A fitted model's guesses for known or invented materials (not calculations)

We ran an ML model of the study of adsorption in HSE06+D4 (starting from r²SCAN's structures) on NiCo2Hf(101) (space group P4/mmm, no. 123) and found that its energy of adsorption of CO from the D4-corrected HSE06 hybrid functional is -2.72 eV.
When Hg-doped Al at 750 K is calculated with ML-DFT-r2SCAN, the ΔG_seg at grain boundaries is -0.42 eV.
When TlRb3I4(120) (space group P4_2/m, no. 84) is calculated with ML-r²SCAN+rVV10, the surface energy per unit area is 0.21 J/m^2.
When Y2Be4Si4Mo3P4Pd6 (space group I4/mmm, no. 139) is calculated with ML-DFT-r2SCAN, the bulk modulus B is 160 GPa.
When NiFe2BaO5(010) (space group Immm, no. 71) is calculated with ML-DFT-r2SCAN, the valence band maximum below the vacuum level is 4.80 eV.
We ran an ML model of the study of adsorption in HSE06+D4 (starting from r²SCAN's structures) on the (010) surface of RuO(SO4) (space group C2/c) and found that its E_ads(F) from HSE06+D4 is 0.90 eV.
When PtGeS4 (space group C2/m, no. 12) is calculated with ML-DFT-HSE06, the ε_inf is 9.0.
When GaAs0.375Sb0.625/In0.125Ga0.875As0.125Sb0.875 on ZnTe(001) is calculated with ML-HSE06+SOC (remark: this method failed a lab check), the VBM of the first layer relative to the second layer is -0.09 eV.
When the KNbxSb1−xO3 (x = 0.5)–BaHfxSn1−xO3 (x = 0.75) heterointerface, pseudomorphic on SrZr0.5Hf0.5O3(001) is calculated with an ML model of a dielectric-dependent hybrid+SOC (remark: this method failed a lab check), the CBM of the second layer relative to the first layer is 2.14 eV.
We ran ML-r²SCAN+U on Fe3GaAcP3O15 (space group C2/c, no. 15) (at 300 K) and found that its lattice contribution to thermal conductivity in the isotopically pure limit is 3.3 W/mK.
We ran ML-r²SCAN with HSE06 band edges on Hf_{i} in HfW2O8 (hafnium tungstate) (space group C2/c, no. 15) (remark: further charges may be stable) and found that its E(0/+) - E_VBM is 4.10 eV.
When ZnSiSb2 (space group I-42d, no. 122) (temperature: 300) is calculated with ML-r²SCAN+rVV10, the isotropic average of the lattice thermal conductivity tensor at 300 K without isotopic disorder (phonon Boltzmann equation, r2SCAN meta-GGA) is 23.3 W/mK.
We ran ML-r²SCAN+rVV10 with HSE06 band edges on P6_3/mmc Zn (0001) on Cmc2_1 Al4CO4 (010) (remark: this method failed a lab check) and found that its n-type Schottky barrier height is 1.44 eV.
We ran ML-r²SCAN+U on Cr2PO4F (space group P2_1/c, no. 14) and found that its estimated band gap is 2.21 eV.
When Sc17B36Te (space group R-3m) is calculated with ML-DFT-r2SCAN, the estimated band gap is 0.00 eV.
When Hg2LaNa3O6 (space group C2/m, no. 12) is calculated with ML-DFT-r2SCAN, the electron effective mass is 2.42 m0.
When NbMnNaO4(001) (space group P-1, no. 2) is calculated with ML-r²SCAN+U+rVV10, the valence band maximum below the vacuum level is 4.83 eV.
When HfNi on an a-HfSiO4 substrate is calculated with ML-DFT-r2SCAN (remark: a learned potential made the glass), the unrelaxed W_sep is 2.47 J/m^2.
We ran ML-r²SCAN with hybrid band edges on the a-Si0.8Al0.2O0.76N0.76/InAs interface (remark: a learned potential made the glass; this method failed a lab check) and found that its electron tunneling barrier is 4.04 eV.
When La3Si2 (space group R3) is calculated with ML-DFT-r2SCAN, the modulus of rigidity (G) is 21.9 GPa.
When the a-Sm0.6Al0.4O1.5/SiGe interface is calculated with ML-r²SCAN with hybrid band edges (remark: a learned potential made the glass; this method failed a lab check; 4f levels left out), the electron tunneling barrier is 2.21 eV.
We ran ML-r²SCAN with hybrid band edges on the a-P0.6Al0.4O2.1/GaN interface (remark: a learned potential made the glass; this method failed a lab check) and found that its electron tunneling barrier is 4.39 eV.
We ran ML-r²SCAN+rVV10 on melt-quenched amorphous 25.4Ta2O5–33.8HfO2–15.5P2O5–25.4ZrO2 (mol%) (remark: a learned potential made the glass) and found that its density ρ is 6.28 g cm⁻³.
When P2_13 CoSi (100) on top of Pnma SrZnO2 (101) is calculated with ML-r²SCAN+rVV10 (remark: this method failed a lab check), the work of separation W_sep is 1.38 J/m^2.